Machine-learning estimates, not calculations

Compound	Theory	Ideal work of separation (W_sep) [J/m²]
Fm-3m Co(100) on I4/mmm In(001)	ML-estimated r2SCAN+rVV10	2.38
MoO₂(001) (P4₂/mnm) grown on WN(0001) (P-6m2)	ML-estimated r2SCAN+rVV10	3.71
GeO₂(100) (P4₂/mnm) grown on BiF₃(100) (Pnma)	ML-estimated r2SCAN+rVV10	0.87
P63/m Ti3Se4(10-10) on P63/mcm Ti5Si3(10-10)	ML-estimated r2SCAN+rVV10	2.62